Estimates for ideal, clean interfaces

anti-anatase-structured Mo2N(101)/Ce(111) interface | ML-predicted r2SCAN+rVV10 (remark: this method has passed no lab check, and failed one on pairs that react) | ideal work of separation 3.71 J m-2
Pt3Si(110) on Ti2O(01-11) | ML-predicted r2SCAN+rVV10 | ideal work of separation 4.07 J m-2
Ta2C(01-11) on Si(100) | ML-predicted r2SCAN+rVV10 (remark: this method failed a lab check: work of separation) | ideal work of separation 2.93 J m-2
Pmmn RuB2(100) on P-62m TaN(10-10) | ML-predicted r2SCAN+rVV10 | ideal work of separation 3.78 J m-2
Te2O5(100) on WS2(0001) | ML-predicted r2SCAN+rVV10 | ideal work of separation 0.58 J m-2
Ti(10-10) on MgB2(10-11) | ML-predicted r2SCAN+rVV10 | ideal work of separation 3.94 J m-2
ThS2(100) on Ba2PdF6(100) | ML-predicted r2SCAN+rVV10 | ideal work of separation 1.76 J m-2
SnTe(111) on trigonal La2O3(01-11) | ML-predicted r2SCAN+rVV10 | ideal work of separation 0.49 J m-2
PtP2(100) on ilmenite-type CaSnO3(01-12) | ML-predicted r2SCAN+rVV10 | ideal work of separation 1.75 J m-2
In(110) on Pt2Si(100) | ML-predicted r2SCAN+rVV10 | ideal work of separation 2.26 J m-2
MgAg(100) on Hf(10-11) | ML-predicted r2SCAN+rVV10 | ideal work of separation 2.77 J m-2
Fe3O4(100) on t-HfO2(001) | ML-predicted r2SCAN+rVV10 (remark: this method failed a lab check: work of separation) | ideal work of separation 1.21 J m-2
cubic La(100) on CoSi2(111) | ML-predicted r2SCAN+rVV10 | ideal work of separation 3.24 J m-2
TaNi3(010) on CaCd2As2(0001) | ML-predicted r2SCAN+rVV10 (remark: this method failed a lab check: work of separation) | ideal work of separation 2.41 J m-2
I4/mcm Mo2B(101) on Fm-3m Rh(111) | ML-predicted r2SCAN+rVV10 | ideal work of separation 5.17 J m-2
Os(0001) on V2AlC(0001) | ML-predicted r2SCAN+rVV10 | ideal work of separation 6.37 J m-2